Crystal & Space group & Method & Imaginary part of the interband dielectric function at 5 eV \\
\hline
Zr$_{3}$Nb$_{4}$Ag & #123 & ML-r2SCAN & 11 \\
V$_{6}$Co$_{6}$NiPd$_{2}$Rh & #156 & ML-r2SCAN & 8.3 \\
YCuP & #187 & ML-r2SCAN & 9 \\
ordered Sr$_{0.25}$Ca$_{0.75}$ & #221 & ML-r2SCAN+rVV10 & 2.2 \\
Pt$_{3}$Ga$_{2}$Si$_{2}$ & #12 & ML-r2SCAN & 9 \\
La$_{2}$ScPt$_{4}$Sb$_{3}$ & #115 & ML-r2SCAN & 9 \\
WSc2Pd & P4/mmm & ML-r2SCAN & 10 \\
Y$_{3}$Rh$_{7}$Sb$_{4}$ & #212 & ML-r2SCAN & 8.3 \\
ScPd2Ru & P4mm & ML-r2SCAN & 9 \\
Sc6GeAs2S3 & C2/m & ML-r2SCAN & 7.5 \\
Sc$_{3}$RhSb$_{2}$Al$_{3}$ & #189 & ML-r2SCAN & 10 \\
ZnCo$_{3}$ & #221 & ML-r2SCAN & 5.3 \\
Li$_{2}$CuBi & #216 & ML-r2SCAN & 7.6 \\
VCu$_{2}$Au$_{3}$ & #123 & ML-r2SCAN & 5.8 \\
Zn$_{2}$Ge & #129 & ML-r2SCAN & 4.4 \\
Sr$_{3}$B$_{6}$Mo$_{8}$C$_{12}$ & #127 & ML-r2SCAN & 8.0 \\
SrZrTc$_{4}$Ni$_{4}$Ag$_{4}$Ge$_{3}$ & #123 & ML-r2SCAN & 7.5 \\
Ti$_{2}$Pt$_{3}$Ge$_{3}$ & #72 & ML-r2SCAN & 10 \\
Mg$_{2}$Ni$_{2}$Pd & #127 & ML-r2SCAN & 4.9 \\
La$_{8}$Y$_{4}$PdRh$_{7}$ & #166 & ML-r2SCAN & 7.4 \\
Ba$_{6}$NbNi$_{18}$Ge$_{8}$ & #51 & ML-r2SCAN & 6.1 \\
YErSi$_{2}$Rh$_{2}$ & #107 & ML-r2SCAN & 7.5 \\
YIr$_{2}$Au & #225 & ML-r2SCAN & 9 \\
Zr$_{5}$Ni$_{2}$Ir & #140 & ML-r2SCAN & 10 \\